Estimates, from a fitted model

For each compound: ML-estimated Debye temperature [K]; ML-estimated highest Γ-point phonon frequency [cm⁻¹]
Cr2Hf0.25Zr0.75O8: 350 1023
YbIr₄Ge (F4̄3m): 240 271
Ba₂Er: 120 96.6
In2Mo6Te6: 190 282
Fe2.92Ge1.02Te1.7Br0.3 (P63/mmc): 210 308
Ba0.92Ni4Sb3.12Si8.88: 400 410
Mn₁.₀₈Ga₁.₉₂ (Fd3̄m): 350 255
B₄LaCo₃.₄Ir₀.₆: 520 719